README: all listed values are machine-learned estimates of what the stated method would give and should not be cited as calculations or measurements. Some random noise has been added.

For a pair of adjacent defects in wurtzite AlN comprising one B atom in an interstitial position and the As-on-N substitution, we find the ML-HSE06 binding energy (separated minus paired, all defects neutral) to be 1.1 eV.
Applied to an extra H atom between lattice sites attached to the C3V cluster in Si (remark: all defects neutral), ML-HSE06 gives the interstitial-to-cluster binding energy as about 3.2 eV.
The ML-HSE06 neutral binding energy (referenced to the two isolated neutral defects, positive if pairing is favoured) for the F_O substitutional defect and Re at a site normally held by Be in adjacent positions in the wurtzite BeO lattice is 0.98 eV.
Q: What is the ML-r2SCAN relaxed separation work for Ir(111) on ZnGa2O4(001) (spinel structure) with C at a coverage of 0.86 ML where the two meet (remark: not checked against measurements)? A: 0.9 J/m2.
The entry for a complex of a single Mo atom replacing La and one Ti atom in place of a host La atom at nearest-neighbour separation in La2O3 (P-3m1) records the ML-HSE06 pair binding energy (neutral charge states, negative if unbound) as 0.5 eV.
